Crystal; Space group; Theory; Remark; Result
V2Ga5 on AlGaN2(000-1); -; ML-r2SCAN with HSE06 band edges; this method failed a lab check; hole barrier 2.46 eV
SrPt2GaSi2; P-3m1; ML-r²SCAN; -; lowest plasmon 15.9 eV
AuGe3; I4/mmm; ML-r²SCAN; -; interband ε2 (0.5 eV) 98
ZnBeSe2; I-42d; ML-r²SCAN; -; electron Frohlich coupling 0.48
Sc4SiS2Se; F-43m; ML-r²SCAN; -; universal anisotropy index 0.46
cubic NbCuCa2O6; Fm-3m; ML-r²SCAN; -; vibrational free energy (50 K) 61.0 meV/atom
orthorhombic MnFeSrN2; Cmcm; ML-r²SCAN; -; cohesive energy 4.41 eV/atom
hexagonal In3AgCu2Hf3; P-62m; ML-r²SCAN; -; Debye temperature 285 K